ML-r2SCAN gives tetragonal BaPdSnS4 in I4/mcm, #140 a volume per atom of 27.8 Å³/atom.
ML-r2SCAN predicts that cubic Ba6In2N in Fm-3m, #225 has a volume per atom of 40.6 Å³/atom.
ML-r2SCAN predicts that orthorhombic Ni3As6Ir2Se4 in Pbca, #61 has a volume per atom of 17.4 Å³/atom.
ML-r2SCAN gives orthorhombic Zr2Si3Sb in Cmcm, #63 a volume per atom of 18.5 Å³/atom.